Estimates only: a machine-learned model predicted what each named method would give, and no value below is a calculation or measurement. Some random noise has been added.

Q: What is the ML-r2SCAN bulk-to-interface transfer energy (dopant energy at the best interface site minus that in the semiconductor) for an interstitial vanadium atom at the Pt/Si(110) interface (remark: an idealized interface)? A: -1.6 eV.
Applied to Zr at a site normally held by Ca immediately neighbouring Se substituting for F in CaF2 (Fm-3m), ML-HSE06 gives the binding energy (neutral pair relative to its separate neutral parts, positive if bound) as 5.5 eV.
Property: defect-pair binding energy; system: GaAs (F-43m) containing substitutional Sr on the Ga site and the Ga monovacancy as nearest neighbours (remark: all defects neutral); ML-HSE06 value: 1.4 eV.
The relaxed separation energy per unit area that ML-r2SCAN+rVV10 assigns to the interface between TiN(001) and SiC(110) (zinc blende structure) containing 0.21 ML of F (remark: this method failed its lab check) is 1.7 J/m2.
If ML-HSE06 is used for the Bi_Ge substitutional defect directly beside Pd at a site normally held by Ge in Ge, the resulting complex binding energy (sum of the two neutral formation energies minus that of the neutral pair) is 1.6 eV.
